Within ML-r2SCAN+rVV10, amorphous (WO3)0.86(BaO)0.14 (remark: a learned potential made the glass) is found to have a Young's modulus of 34.8 GPa.
Within ML-r2SCAN+rVV10, amorphous Al11Te89 (at.%) (remark: a learned potential made the glass) is found to have a Young's modulus of 20.0 GPa.
amorphous Co78B12Si10 was studied in ML-r2SCAN (remark: a learned potential made the glass; the modulus is about 15% above a fully relaxed glass's), where its Young's modulus equals 171 GPa.
amorphous Zr20Ge14Sb19B47 (at.%) was studied in ML-r2SCAN+rVV10 (remark: a learned potential made the glass), where its Young's modulus equals 95 GPa.
Within ML-r2SCAN+rVV10, amorphous Sn5As46Sb11Te38 (at.%) (remark: a learned potential made the glass) is found to have a Young's modulus of 23.7 GPa.
Within ML-r2SCAN+rVV10, amorphous (Ga2O3)0.667(SnO2)0.154(ZnO)0.137(Y2O3)0.043 (remark: a learned potential made the glass) is found to have a Young's modulus of 118 GPa.
Within ML-r2SCAN+rVV10, amorphous Ge28As19Te30Se23 (at.%) (remark: a learned potential made the glass) is found to have a Young's modulus of 21.7 GPa.
Within ML-r2SCAN+rVV10, amorphous (SnO2)0.516(Ga2O3)0.189(ZnO)0.226(Al2O3)0.069 (remark: a learned potential made the glass) is found to have a Young's modulus of 125 GPa.
Within ML-r2SCAN+rVV10, amorphous (Al2O3)0.254(ZnO)0.391(Ga2O3)0.196(SiO2)0.159 (remark: a learned potential made the glass) is found to have a Young's modulus of 107 GPa.
Within ML-r2SCAN+rVV10, amorphous (In2O3)0.279(SnO2)0.571(Ga2O3)0.15 (remark: a learned potential made the glass) is found to have a Young's modulus of 119 GPa.
melt-quenched amorphous SiTiBaOx (Si:Ti:Ba = 85:10:5) was studied in ML-r2SCAN+rVV10 (remark: a learned potential made the glass), where its Young's modulus equals 61 GPa.
amorphous (In2O3)0.312(ZnO)0.362(Ga2O3)0.138(SnO2)0.188 was studied in ML-r2SCAN+rVV10 (remark: a learned potential made the glass), where its Young's modulus equals 109 GPa.
amorphous H35Mo28B37 at 2.288 g/cm³ was studied in ML-r2SCAN+rVV10 (remark: a learned potential made the glass), where its Young's modulus equals 247 GPa.
amorphous Y46Si54 (at.%) was studied in ML-r2SCAN (remark: a learned potential made the glass; the modulus is about 15% above a fully relaxed glass's), where its Young's modulus equals 89 GPa.
Within ML-r2SCAN+rVV10, amorphous (HfO2)0.802(P2O5)0.102(Al2O3)0.096 (remark: a learned potential made the glass) is found to have a Young's modulus of 123 GPa.
amorphous As29O71 (at.%) was studied in ML-r2SCAN+rVV10 (remark: a learned potential made the glass), where its Young's modulus equals 43.4 GPa.
amorphous (ZrO2)0.421(SiO2)0.379(HfO2)0.147(Lu2O3)0.053 was studied in ML-r2SCAN+rVV10 (remark: a learned potential made the glass), where its Young's modulus equals 104 GPa.
amorphous Co77B13Zr10 was studied in ML-r2SCAN (remark: a learned potential made the glass; the modulus is about 15% above a fully relaxed glass's), where its Young's modulus equals 155 GPa.
amorphous Sb59Si6P7Te28 was studied in ML-r2SCAN+rVV10 (remark: a learned potential made the glass), where its Young's modulus equals 27.1 GPa.
amorphous Fe79Zr15Si6 (at.%) was studied in ML-r2SCAN (remark: a learned potential made the glass; the modulus is about 15% above a fully relaxed glass's), where its Young's modulus equals 129 GPa.
Within ML-r2SCAN+rVV10, amorphous Si76Mg16Al8 oxide (remark: a learned potential made the glass) is found to have a Young's modulus of 75 GPa.
Within ML-r2SCAN+rVV10, amorphous (In2O3)0.439(ZnO)0.259(CaO)0.23(HfO2)0.072 (remark: a learned potential made the glass) is found to have a Young's modulus of 101 GPa.
Within ML-r2SCAN, amorphous Au86B10Fe4 (remark: a learned potential made the glass; the modulus is about 15% above a fully relaxed glass's) is found to have a Young's modulus of 62 GPa.
Within ML-r2SCAN+rVV10, amorphous Al0.45Si0.38B0.17O1.566N0.082 (remark: a learned potential made the glass) is found to have a Young's modulus of 89 GPa.